Suzuki phase CdNa6Cl8, sulfur substituting for chlorine (S_Cl), Δμ at the growth limit of lowest defect ΔH_f by ML-r2SCAN with HSE06 band edges (remark: further charges may be stable) => formation energy with the Fermi level at midgap 1.7 eV
non-crystalline (Y2O3)0.527(SiO2)0.473 by ML-r2SCAN+rVV10 (remark: a learned potential made the glass) => formation energy -3.6 eV per atom
Fe2SrOS2 [No. 59], at T = 300 K by ML-r²SCAN => phonon thermal conductivity of the isotopically pure crystal 4 W/(m·K)
non-crystalline W60Sr21Se19 by ML-r2SCAN with HSE06's shift (remark: a learned potential made the glass; this method failed a lab check) => predicted Tauc-plot optical bandgap 2.4 eV